Values estimated by a neural network for possibly hypothetical materials (not first-principles results):

KHoW2O8 (P2/c, monoclinic) (300 K) was studied in ML-r²SCAN, where its median relaxation time of heat-carrying phonons equals 4 ps.